Approximate values: calculated results with some random noise added.

Result for a pair made of a zinc substitutional on tin and an oxygen monovacancy in rutile SnO2, approximate r2SCAN level, lowest energy found relative to the nearest-neighbour configuration for defects 4.83 Å apart in charge state 0: about 1.3 eV.
With approximate HSE06, the binding energy of the complex (isolated defects minus complex) for neutral defects for a pair made of a carbon substitutional on oxygen and a zirconium substitutional on aluminum in alpha-Al2O3 is 3.39 eV.
Q: What is the approximate HSE06 energy of segregation to the interface from within Si0.75Ge0.25 for substitutional Be on Ge or Si sites at the Si/Si0.75Ge0.25(001) heterointerface (1.66×10¹⁴ per cm²) (remark: the alloy is an ordered stand-in)? A: about -0.01 eV.
With the approximate r2SCAN functional, the E_seg (from bulk Ge) for Sb_Ge or Sb_Si at the Ge/Si(110) interface (1.59×10¹⁴ per cm²) works out to -0.09 eV.
The entry for interstitial Cu at the In0.5Al0.5As/In0.5Ga0.5As(001) interface (1.44×10¹⁴ per cm²) records the approximate HSE06 interstitial site energy in the bulk-like region of In0.5Al0.5As, referenced to the main interfacial site as about 0.04 eV.
Evaluating the ε(+3/+1) − Ev for a pair made of a chlorine substitutional on oxygen and a strontium substitutional on zirconium in monoclinic ZrO2 (remark: Cl_O–Sr_Zr(+1) has rearranged away from the named sites; the host may rearrange around Cl_O–Sr_Zr(+1)) with approximate HSE06 gives 0.93 eV.
